Surrogate-model predictions

Task: estimate the ML-estimated HSE06 result for interstitial Ni paired with an O_i interstitial in monoclinic HfO2.
Answer: neutral binding energy 2.23 eV